Estimates, from a fitted model

# ML-estimated band gap E_g [eV]
AlAs$_{0.96}$Sb$_{0.04}$ is 2.04
SnO$_{0.1}$Se$_{0.9}$ is 0.86
SnSe$_{0.87}$S$_{0.09}$Te$_{0.01}$I$_{0.03}$ (Pnma) is 0.91
Li$_2$ZnGe$_2$O$_6$ is 4.98
Co0.9Fe0.1Sb3 is 0.22
CuCl$_{0.99}$O$_{0.01}$ is 3.29
MgFe$_{1.56}$Al$_{0.44}$O$_4$ is 2.10
K$_3$In$_3$Si$_7$Se$_{20}$ is 2.41